Values estimated by a neural network for possibly hypothetical materials (not calculations)

silver aluminum fluoride Ag<sub>3</sub>AlF<sub>8</sub> [P1, No. 1] | ML-r2SCAN+U | predicted bandgap energy 0.3 eV
amorphous SiO<sub>2</sub>/HfO<sub>2</sub> gate stack with 75% Sm–25% Ta oxide dipole layer | ML-r2SCAN (remark: a learned potential made the glass; this method failed a lab check; the HfO2 is largely crystalline) | shift in threshold voltage -0.36 V
interface of β-Al<sub>0.5</sub>In<sub>0.25</sub>Ga<sub>1.25</sub>O<sub>3</sub> with β-AlGaO<sub>3</sub> (substrate: β-Al<sub>0.75</sub>Ga<sub>1.25</sub>O<sub>3</sub>(001)) | an ML model of a dielectric-dependent hybrid with spin–orbit coupling (remark: this method failed a lab check) | conduction band discontinuity ΔE<sub>c</sub> (positive if higher in β-AlGaO<sub>3</sub>) 0.8 eV
Al(111)/monolayer α-In<sub>2</sub>Se<sub>3</sub> (tetrahedral In down) junction | ML-r2SCAN+rVV10 with HSE06 band edges (remark: this method failed a lab check) | Φ<sub>Bn</sub> 0.2 eV
interface of ZnTe with AlAsSb (Sb content 62.5%) (substrate: GaSb(001)) | ML-HSE06 with spin–orbit coupling (remark: this method failed a lab check) | conduction band discontinuity ΔE<sub>c</sub> (positive if higher in AlAs<sub>0.375</sub>Sb<sub>0.625</sub>) -0.3 eV
crystalline Mo<sub>3</sub>TaC<sub>4</sub>/Al<sub>2</sub>O<sub>3</sub> stack | ML-r2SCAN (remark: a learned potential made the glass; this method failed a lab check) | effective metal work function 4.1 eV
ScAg2Cd [Fm-3m] | ML-PBEsol | bulk modulus B 98 GPa
Ba3ZrPbSO9 [P2/c], (110) surface, from the bulk band edges | ML-HSE06 | ionization energy 4.9 eV
magnesium zirconium oxide Mg<sub>2</sub>Zr<sub>5</sub>O<sub>12</sub> [P6<sub>1</sub>22, No. 178] | ML-r2SCAN | shear modulus μ 76 GPa
Pb2CdO2Cl2 [C2/m] | ML-r2SCAN+rVV10 | effective mass of electrons 0.5 m_0
lanthanum aluminum oxide LaAlO<sub>3</sub> [Pnma, No. 62], O diffusion via vacancies, ion charge: -2, path: the easiest | ML-HSE06 on a learned potential's paths | E<sub>m</sub> 0.5 eV
Sr0.5Ca0.5TiO3/CaGeO3 on PbSn0.75Ti0.25O3(001) | an ML model of a dielectric-dependent hybrid with spin–orbit coupling (remark: this method failed a lab check) | conduction band discontinuity ΔE<sub>c</sub> (positive if higher in CaGeO<sub>3</sub>) -0.6 eV
Ge<sub>2</sub>SnS<sub>4</sub> [P2<sub>1</sub>/c, No. 14], interstitial Fe (Fe<sub>i</sub>), in the growth that favours it most | ML-r2SCAN+rVV10 with HSE06 band edges (remark: further charges may be stable) | energy of defect formation with the Fermi level at the gap centre 1.5 eV
glassy GeSeS (atomic ratio Ge:Se:S = 5:6:89) | ML-r2SCAN+rVV10 (remark: a learned potential made the glass) | energy of formation from the elements 0.0 eV atom⁻¹
Ca3BiAs [Pmmn] | ML-r2SCAN | shear modulus μ 24 GPa
Pd<sub>2</sub>HfCu intermetallic [Fm-3m, No. 225] | ML-r2SCAN | predicted bandgap energy 0.0 eV